These calculated values have been blurred a little, so none is exact

Within approximate HSE06, the 1NN complex of a vacant Si site with the O vacancy in α-quartz SiO2 (remark: v_O–v_Si(-2) may not be converged; the host may rearrange around v_Si(-2)) is found to have a binding energy for v_O(0) + v_Si(-2) → v_O–v_Si(-2) of 5.51 eV. Within approximate HSE06, Cl on O's site next to Nb on Zr's site in monoclinic ZrO2 is found to have an energy lowering upon pairing, Cl_O(-1) + Nb_Zr(-1) → Cl_O–Nb_Zr(-2) of 0.42 eV. F in place of one O atom paired with substitutional N on the O sublattice in HfSiO4 (space group I41/amd) was studied in approximate HSE06, where its binding energy (positive if they attract) (F_O(+1) + N_O(+1) → F_O–N_O(+2)) equals -0.7 eV. The nearest-neighbour pair of one N atom in an interstitial position and one Mn atom in place of a host Ga atom in wurtzite GaN was studied in approximate HSE06, where its equilibrium binding energy at mid-gap equals 1.81 eV. The interstitial Al atom in the +3 charge state in HfO2 (polar orthorhombic) was studied in approximate HSE06 (remark: 1 of the search's elastic bands or relaxations gave no result, which could hide a lower path), where its migration barrier (along [0 0 1]) equals 2.11 eV. Within approximate HSE06, C on P's site next to Si on In's site in zinc-blende InP is found to have a stabilization energy of the pair in C_P(-1) + Si_In(+1) → C_P–Si_In(0) of 0.81 eV. The 1NN complex of N substituting for O with the Al_In substitutional defect in bixbyite In2O3 (space group Ia-3) was studied in approximate HSE06 (remark: the host may rearrange around Al_In–N_O(+5); Al_In–N_O(+5) may not be converged; the host may rearrange around Al_In–N_O(+4)), where its transition level above valence band (+5/+4) equals 0.55 eV. Within approximate r2SCAN, In in interstitial configuration in the +3 charge state in bixbyite Y2O3 is found to have a kinetic barrier to long-range diffusion (in all three dimensions) of 1.34 eV. Within approximate HSE06, the nearest-neighbour configuration of Ca at a site normally held by La and Mg substituting for Al in rhombohedral LaAlO3 (space group R-3c) (remark: the host may rearrange around Ca_La–Mg_Al(+2); the host may rearrange around Ca_La–Mg_Al(+1)) is found to have a transition level above valence band (+2/+1) of -0.3 eV. The V_O-H_i pair in wurtzite BeO (space group P63mc) was studied in approximate HSE06, where its pair binding energy (v_O(0) + H_i(-1) → v_O–H_i(-1)) equals 0.71 eV. A complex of N on the O site and Y on the Ge site in alpha-quartz GeO2 (space group P3121) was studied in approximate HSE06 (remark: N_O–Y_Ge(+3) can rearrange into a lower defect; N_O–Y_Ge(+3) may not be converged; N_O–Y_Ge can rearrange into a lower defect; the host may rearrange around N_O–Y_Ge(+2); a lower state of N_O–Y_Ge(+3) may be missing), where its thermodynamic +3/+2 level above the valence band equals 0.34 eV. Migration of interstitial Pt in La2O3 (space group P-3m1) (hexagonal, charge +2) was studied in approximate r2SCAN, where its migration barrier (within the (0 0 1) plane) equals 2 eV. Nitrogen at an oxygen site next to zinc on the gallium site in β-Ga2O3 (space group C2/m) was studied in approximate HSE06 (remark: N_O–Zn_Ga(+6) is lower with its parts further apart; N_O–Zn_Ga(+6) may not be converged), where its binding energy (positive if they attract) (N_O(+4) + Zn_Ga(+1) + h⁺ → N_O–Zn_Ga(+6)) equals 1.19 eV. Al_i in charge state +1 in BAs (zinc-blende) was studied in approximate HSE06 (remark: In r2SCAN a form with the displaced host atom further from the guest, or the host further rearranged, lies up to 0.7 eV below the lowest compact form), where its diffusion barrier (in all three dimensions) equals 0.63 eV. Hf migration by the interstitial mechanism in MgO (space group Fm-3m) (rock-salt, charge +2, unpaired electrons: 2) was studied in approximate HSE06 (remark: If the spin changes on the way, to 0 unpaired electrons, the barrier in r2SCAN could be as low as 0.82 eV; If the spin changes on the way, to 0 unpaired electrons, the barrier in HSE06 could be as low as 0.78 eV), where its long-range migration barrier (in all three dimensions) equals 2.04 eV. Al substituting for C immediately neighbouring Al at a site normally held by C in diamond was studied in approximate HSE06, where its binding energy, neutral complex from neutral partners equals 3.18 eV. A Mg atom occupying a Hf site paired with a missing O atom in HfZrO4 (space group Pc) (an ordered alloy) was studied in approximate HSE06, where its binding energy (positive if they attract) (Mg_Hf(-2) + v_O(0) → Mg_Hf–v_O(-2)) equals 0.32 eV. Within approximate HSE06, vacancy-assisted Be on Zn sites (with V_Zn) in the -2 charge state in ZnSe (zinc-blende) is found to have a migration barrier (in all three dimensions) of 1.24 eV. Within approximate r2SCAN, Bi_Si bound to a nearest-neighbour Si vacancy carrying total charge -2 in 4H-SiC (unpaired electrons: 1) is found to have a migration barrier (within the (0 0 1) plane) of 3.17 eV. Within approximate r2SCAN, migration of interstitial gallium in BN (space group P63/mmc) (hexagonal, charge +1) is found to have a rate-limiting migration barrier (within the (0 0 1) plane) of 0.64 eV. A complex of a sodium atom occupying a cadmium site and a vacancy on the cadmium site in zinc-blende CdTe (space group F-43m) was studied in approximate HSE06, where its binding energy at E_F = the valence band's top equals 0.54 eV. A vacancy of N next to interstitial H in wurtzite AlN was studied in approximate HSE06, where its thermodynamic 0/-1 level above the valence band equals 4.05 eV. Substitutional F on the O site and the V_Sc defect on neighbouring sites in cubic Sc2O3 (space group Ia-3) was studied in approximate HSE06 (remark: the host may rearrange around F_O–v_Sc(+2); the host may rearrange around F_O–v_Sc(+1)), where its ε(+2/+1) above the valence band maximum equals 0.16 eV. One H atom in an interstitial position next to Y on the Ca sublattice in fluorite CaF2 was studied in approximate HSE06 (remark: the host may rearrange around Y_Ca–H_i(-1)), where its binding energy of the -1 complex equals 1.06 eV.